{"compound": "bilayer of LiPH2O2", "method": "ML-r²SCAN+rVV10", "remark": "this method failed a lab check", "work of separation W_sep [J m-2]": 0.153}
{"compound": "bilayer of LaCuAs2Se6", "method": "ML-r²SCAN+rVV10", "remark": "this method failed a lab check", "work of separation W_sep [J m-2]": 0.299}
{"compound": "bilayer of AuCoS3", "method": "ML-r²SCAN+rVV10", "remark": "this method failed a lab check", "work of separation W_sep [J m-2]": 0.423}
{"compound": "bilayer of FeCoSe4", "method": "ML-r²SCAN+rVV10", "remark": "this method failed a lab check", "work of separation W_sep [J m-2]": 0.567}
{"compound": "bilayer of Nb2PtS6", "method": "ML-r²SCAN+rVV10", "remark": "this method failed a lab check", "work of separation W_sep [J m-2]": 0.352}
{"compound": "bilayer of Mg2Al2Se5", "method": "ML-r²SCAN+rVV10", "remark": "this method failed a lab check", "work of separation W_sep [J m-2]": 0.239}
{"compound": "bilayer of HfO2", "method": "ML-r²SCAN+rVV10", "remark": "this method failed a lab check", "work of separation W_sep [J m-2]": 0.425}
{"compound": "bilayer of NbFeTe3", "method": "ML-r²SCAN+rVV10", "remark": "this method failed a lab check", "work of separation W_sep [J m-2]": 0.336}
{"compound": "bilayer of Sr3Cu2O4I2", "method": "ML-r²SCAN+rVV10", "remark": "this method failed a lab check", "work of separation W_sep [J m-2]": 0.293}
{"compound": "bilayer of AlSiSe3", "method": "ML-r²SCAN+rVV10", "remark": "this method failed a lab check", "work of separation W_sep [J m-2]": 0.246}
{"compound": "bilayer of Ta2Te6I", "method": "ML-r²SCAN+rVV10", "remark": "this method failed a lab check", "work of separation W_sep [J m-2]": 0.319}
{"compound": "bilayer of HfTeSe4", "method": "ML-r²SCAN+rVV10", "remark": "this method failed a lab check", "work of separation W_sep [J m-2]": 0.276}
{"compound": "bilayer of ZrTiSe4", "method": "ML-r²SCAN+rVV10", "remark": "this method failed a lab check", "work of separation W_sep [J m-2]": 0.310}
{"compound": "bilayer of Bi2Se3", "method": "ML-r²SCAN+rVV10", "remark": "this method failed a lab check", "work of separation W_sep [J m-2]": 0.287}
{"compound": "bilayer FeS", "method": "ML-r²SCAN+rVV10", "remark": "this method failed a lab check", "work of separation W_sep [J m-2]": 0.329}
{"compound": "bilayer of CuSe2Te", "method": "ML-r²SCAN+rVV10", "remark": "this method failed a lab check", "work of separation W_sep [J m-2]": 0.402}
{"compound": "bilayer Ca2CuO2I2", "method": "ML-r²SCAN+rVV10", "remark": "this method failed a lab check", "work of separation W_sep [J m-2]": 0.254}
{"compound": "bilayer of S2PO5(OH)", "method": "ML-r²SCAN+rVV10", "remark": "this method failed a lab check", "work of separation W_sep [J m-2]": 0.198}
{"compound": "bilayer of HgTeS3", "method": "ML-r²SCAN+rVV10", "remark": "this method failed a lab check", "work of separation W_sep [J m-2]": 0.463}
{"compound": "bilayer of Zr3SBr7", "method": "ML-r²SCAN+rVV10", "remark": "this method failed a lab check", "work of separation W_sep [J m-2]": 0.222}
{"compound": "bilayer of Mn2SbTe2", "method": "ML-r²SCAN+rVV10", "remark": "this method failed a lab check", "work of separation W_sep [J m-2]": 0.441}
{"compound": "bilayer Pb5S2Cl6", "method": "ML-r²SCAN+rVV10", "remark": "this method failed a lab check", "work of separation W_sep [J m-2]": 0.316}
{"compound": "bilayer of Li2CrSe4", "method": "ML-r²SCAN+rVV10", "remark": "this method failed a lab check", "work of separation W_sep [J m-2]": 0.302}
{"compound": "bilayer of SrI2", "method": "ML-r²SCAN+rVV10", "remark": "this method failed a lab check", "work of separation W_sep [J m-2]": 0.180}
{"compound": "bilayer of NbMn2Te3", "method": "ML-r²SCAN+rVV10", "remark": "this method failed a lab check", "work of separation W_sep [J m-2]": 0.329}
{"compound": "bilayer ZnPSe3", "method": "ML-r²SCAN+rVV10", "remark": "this method failed a lab check", "work of separation W_sep [J m-2]": 0.260}
{"compound": "bilayer of TiGeTe4", "method": "ML-r²SCAN+rVV10", "remark": "this method failed a lab check", "work of separation W_sep [J m-2]": 0.352}
{"compound": "bilayer SnPS3", "method": "ML-r²SCAN+rVV10", "remark": "this method failed a lab check", "work of separation W_sep [J m-2]": 0.241}
{"compound": "bilayer Ti2PS2", "method": "ML-r²SCAN+rVV10", "remark": "this method failed a lab check", "work of separation W_sep [J m-2]": 0.371}
{"compound": "bilayer of AgGaP2Se6", "method": "ML-r²SCAN+rVV10", "remark": "this method failed a lab check", "work of separation W_sep [J m-2]": 0.266}
{"compound": "bilayer of Ta2PdTe6", "method": "ML-r²SCAN+rVV10", "remark": "this method failed a lab check", "work of separation W_sep [J m-2]": 0.352}
{"compound": "bilayer of TiVS4", "method": "ML-r²SCAN+rVV10", "remark": "this method failed a lab check", "work of separation W_sep [J m-2]": 0.344}